formula	symmetry	case	theory	remark	result
amorphous Al0.6Ca0.4O1.3 on monolayer MoS2	-	-	ML-r²SCAN with hybrid band edges	a learned potential made the glass; this method failed a lab check	electron barrier height 3.2 eV
RhTi$_{3}$ (221)	Pm$\bar{3}$n, No. 223	-	ML-DFT-r2SCAN	-	E$_{vac}$ − E$_{F}$ 3.6 eV
amorphous Zr–Bi–Nb–O (17.1 at.% Zr, 13.6 at.% Bi, 4.2 at.% Nb and 65.1 at.% O)	-	-	ML-DFT-r2SCAN	a learned potential made the glass	static dielectric constant ε$_{0}$ 26
Nb$_{2}$CS$_{2}$/1L ZrNCl junction	-	-	ML-r²SCAN+rVV10 with HSE06 band edges	this method failed a lab check	E$_{c}$ − E$_{F}$ at the interface 1.1 eV
IrSb$_{2}$	P2$_{1}$/c, No. 14	Ge substitutional on Sb (Ge$_{Sb}$)	ML-DD-RSH-CAM	further charges may be stable	ε(0/-) − E$_{v}$ 0.0 eV
CaGa$_{2}$Hf$_{16}$O$_{37}$Te$_{2}$	P4/mmm, No. 123	-	ML-DFT-r2SCAN	-	conduction-band effective mass 1.2 m_0
BiCsMgSe$_{3}$ (10$\bar{3}$)	P2$_{1}$/m, No. 11	from the bulk band edges	ML-r²SCAN+rVV10	-	ionisation energy 4.9 eV
In2TaI6	Fm-3m	-	ML-r²SCAN+rVV10	-	m$_{h}$* 1.9 m_0